Estimated by a model fitted to DFT

| formula | method | remark | work of separation [J/m2] |
|---|---|---|---|
| R-3m LiCoO2(0001) on R-3 MgTiO3(01-12) | surrogate r2SCAN+rVV10 | - | 1.19 |
| K2PtCl6 (100) (Fm-3m)/SiO2 (100) (I-42d) junction | surrogate r2SCAN+rVV10 | - | 0.61 |
| trigonal Tm$_2$O$_2$S (0001)/monoclinic PbTi$_3$O$_7$ (001) interface | surrogate r2SCAN+rVV10 | - | 1.81 |
| hexagonal TiB$_2$ (0001)/hexagonal ZrNi$_3$ (10$\bar{1}$0) interface | surrogate r2SCAN+rVV10 | - | 5.48 |
| Fm-3m Rh(111) on P42/mnm SnO2(100) | surrogate r2SCAN+rVV10 | this method failed a lab check: work of separation | 1.64 |
| Ag(111) on YAlO3(010) (orthorhombic perovskite structure) | surrogate r2SCAN+rVV10 | this method failed a lab check: a work of adhesion's change between two substrates | 1.4 |
| tetragonal Ni$_2$B (110)/cubic TmAu (110) interface | surrogate r2SCAN+rVV10 | - | 3.64 |
| film of Ce (001) on Si$_3$N$_4$ (10$\bar{1}$0) (β-silicon nitride type) | surrogate r2SCAN+rVV10 | this method failed its lab check | 2.56 |
| Pm-3m FeNi3(111) on P63/mmc Co(0001) | surrogate r2SCAN+rVV10 | - | 5.23 |
| Ca(001) on LiGaO2(010) (β-NaFeO2 structure) | surrogate r2SCAN+rVV10 | this method failed a lab check: a work of adhesion's change between two substrates | 2.1 |
| P6/mmm TaB2(0001) on R-3m GaGeTe(0001) | surrogate r2SCAN+rVV10 | this method failed a lab check: work of separation | 1.2 |
| kagome CoSn (0001)/orthorhombic CrB (111) interface | surrogate r2SCAN+rVV10 | - | 4.08 |
| B2 ErMg (110)/cubic Pd$_3$Sn (100) interface | surrogate r2SCAN+rVV10 | - | 3.94 |
| fcc Cu (110)/fcc Au (111) interface | surrogate r2SCAN+rVV10 | - | 2.96 |
| L10 NbIr (110)/orthorhombic V$_6$Si$_5$ (011) interface | surrogate r2SCAN+rVV10 | - | 4.6 |
| P6322 Ni3N(0001) on P63/mmc Nb2AlC(0001) | surrogate r2SCAN+rVV10 | - | 5.53 |
| Pnnm NiSb2(010) on Pm-3m ZrRu(110) | surrogate r2SCAN+rVV10 | - | 2.49 |
| tetragonal Nb$_5$Se$_4$ (110)/cubic ScSe (100) interface | surrogate r2SCAN+rVV10 | - | 0.72 |
| Pm-3m MgAg(100) on P21/m TaSe3(001) | surrogate r2SCAN+rVV10 | - | 1.45 |
| cubic YSb (100)/rhombohedral Ni$_3$Se$_2$ (10$\bar{1}$1) interface | surrogate r2SCAN+rVV10 | - | 1.34 |
| film of Sr (001) on rock salt-type NaF (001) | surrogate r2SCAN+rVV10 | this method failed a lab check: a work of adhesion's change between two substrates | 0.26 |
| rhombohedral B$_{13}$C$_2$ (01$\bar{1}$5)/monoclinic Ir$_4$Si$_5$ (001) interface | surrogate r2SCAN+rVV10 | - | 2.86 |
| rock-salt PaAs (100)/cubic YZn (100) interface | surrogate r2SCAN+rVV10 | - | 1.99 |
| orthorhombic CoGe$_2$ (110)/cubic NiAl (110) interface | surrogate r2SCAN+rVV10 | - | 2.71 |
| Imma BaAg2(011) on P63/mmc Ti2GaC(10-10) | surrogate r2SCAN+rVV10 | - | 1.17 |
| F-43m CdSe(100) on Fm-3m NaBr(100) | surrogate r2SCAN+rVV10 | - | 0.44 |
| P63/mmc TiSe(10-10) on I4/mmm Pr2O2Te(101) | surrogate r2SCAN+rVV10 | this method failed a lab check: work of separation | 0.46 |
| cubic HfB$_{12}$ (111)/hexagonal WN (0001) interface | surrogate r2SCAN+rVV10 | - | 6.99 |
| cubic ScS (100)/cubic LaRu$_2$ (100) interface | surrogate r2SCAN+rVV10 | - | 2.02 |
| Zn(0001) on ZrN(110) (rock salt structure) | surrogate r2SCAN+rVV10 | this method has passed no lab check, and failed one on pairs that react | 2.23 |
| tetragonal CoSn$_2$ (110)/TiSi2-type RuAl$_2$ (001) interface | surrogate r2SCAN+rVV10 | this method failed a lab check: work of separation | 2.35 |
| P63/m Nb3S4(10-10) on Fm-3m CdF2(110) | surrogate r2SCAN+rVV10 | this method failed a lab check: work of separation | 1.58 |